Estimated by a model fitted to DFT

[ML-estimated HSE06] 3C-SiC (space group F-43m), nearest-neighbor pair of the Si vacancy and In on the C site: binding energy of the -1 complex = 4.51 eV
[ML-estimated HSE06] Hf0.5Zr0.5O2 in hafnia's polar orthorhombic form, with Hf and Zr in alternate (001) planes, B on Zr's site next to Re on Hf's site (remark: shallow levels aren't counted): -1/-2 charge-state transition energy above the VBM = 4.65 eV
[ML-HSE06] HfO2 (space group Pca21), V_Hf vacancy paired with an O atom at an interstitial site: binding energy (positive if they attract) (Fermi level at the host's own trapped hole's level) = 2.52 eV
[ML-HSE06] cubic ZnTe, F_Te-V_Te pair (remark: shallow levels aren't counted): E(+3/+1) − E_VBM = 0.73 eV
[ML-HSE06] c-Si, substitutional tin on the silicon sublattice next to a Sr_Si substitution: fixed-charge binding energy (q = +1) = 0.38 eV
[surrogate HSE06] monoclinic Ga2O3, N_O-Se_O complex (remark: shallow levels aren't counted): ε(+2/+1) measured down from the conduction band edge = 2.87 eV
[ML-estimated HSE06] wurtzite GaN, Mn on Ga's site next to Zn on Ga's site: binding energy (Fermi level at the valence band's top) = 0.75 eV
[ML-predicted HSE06] monoclinic ZrO2, nearest-neighbor pair of an O vacancy and a vacancy on the O site (remark: shallow levels aren't counted): +3/+2 charge-state transition energy above the VBM = 3.49 eV
[surrogate HSE06] beta-Si3N4, C on N's site next to Zr on Si's site: reaction energy gain for C_N(0) + Zr_Si(0) → C_N–Zr_Si(0) = -0.44 eV
[ML-estimated HSE06] wurtzite AlN (space group P63mc), Fe on the Al sublattice with a single As atom replacing N as its nearest neighbour (remark: shallow levels aren't counted): +1/0 thermodynamic level below the CBM = 3.74 eV
[ML-estimated HSE06] θ-Al2O3 (space group C2/m), Y_Al-Mn_i complex: binding energy (positive if they attract) (Y_Al(0) + Mn_i(+1) → Y_Al–Mn_i(+1)) = 0.19 eV
[ML-estimated HSE06] bulk 2H-MoS2, nearest-neighbour pair of the Ta-on-Mo substitution and Mg on the Mo sublattice: binding energy of the neutral pair = 0.4 eV
[ML-HSE06] zinc-blende GaAs, nearest-neighbor pair of a Ga vacancy and Al in place of one Ga atom (remark: shallow levels aren't counted): thermodynamic charge transition level (0/-1) from the valence band = 0.24 eV
[ML-predicted HSE06] rutile SnO2 (space group P42/mnm), Ca_Sn-S_O pair: energy released by the reaction Ca_Sn(0) + S_O(+2) → Ca_Sn–S_O(+2) = 3.85 eV
[ML-HSE06] InP, C on the P site paired with a P vacancy [+2], zinc-blende: activation energy for migration = 2.28 eV
[ML-HSE06] hexagonal La2O3, Ga_La-H_i pair (remark: shallow levels aren't counted): ε(-1/-3) referenced to the valence band edge = 4.56 eV
[ML-estimated HSE06] α-quartz SiO2, P on Si's site next to Zn on Si's site: equilibrium binding energy at the conduction band's bottom = -0.52 eV
[ML-predicted HSE06] zircon-type HfSiO4, Ni substituting for Si next to P substituting for Hf (remark: shallow levels aren't counted): thermodynamic charge transition level (+3/+2) from the valence band = 0.02 eV